Machine-learning estimates, not calculations

compound, method, remark, separation work [J/m2]
Fm-3m Al(100) on Fm-3m LaBi(100), ML-r²SCAN+rVV10, -, 1.1
cubic LuMg(110)/orthorhombic Rh2O3(100) interface, ML-r²SCAN+rVV10, this method failed a lab check: work of separation, 5
cubic RbH(100)/tetragonal Ba3In2O6(001) interface, ML-r²SCAN+rVV10, -, 0.7
rhombohedral AgScO2(01-12)/wurtzite-kesterite Ag2ZnSiS4(010) interface, ML-r²SCAN+rVV10, -, 0.9
I4/mcm Hf2Ge(101) on R-3c Ti2O3(11-20), ML-r²SCAN+rVV10, -, 2.2
face-centered cubic Pb(111)/rhombohedral MoB2(10-14) interface, ML-r²SCAN+rVV10, -, 1.8
Pm-3m ZrIr3(100) on Im-3 IrP3(100), ML-r²SCAN+rVV10, this method failed a lab check: work of separation, 4.8
Pn-3m Ag2O(110) on P-421m BaS3(001), ML-r²SCAN+rVV10, -, 0.8
tetragonal Nb4O5(201)/trigonal AgScSe2(0001) interface, ML-r²SCAN+rVV10, this method failed a lab check: work of separation, 1.2
orthorhombic PdSi(101)/tetragonal SrS2(001) interface, ML-r²SCAN+rVV10, this method failed a lab check: work of separation, 1.5
cubic Nb3Ge(110)/cubic HfB12(110) interface, ML-r²SCAN+rVV10, -, 6
rhombohedral NiS(10-11)/cubic YSe(100) interface, ML-r²SCAN+rVV10, -, 1.9
hexagonal Tb(0001)/trigonal Hf2N2S(01-11) interface, ML-r²SCAN+rVV10, this method failed a lab check: work of separation, 2.5
I4/mcm Ta2B(001) on Pnma CsPbBr3(010), ML-r²SCAN+rVV10, this method failed a lab check: work of separation, 1.6
face-centered cubic Pb(111)/orthorhombic CuSe2(001) interface, ML-r²SCAN+rVV10, -, 1
tetragonal Cu2ZnSiTe4(110)/half-Heusler LiAlSi(110) interface, ML-r²SCAN+rVV10, -, 0.9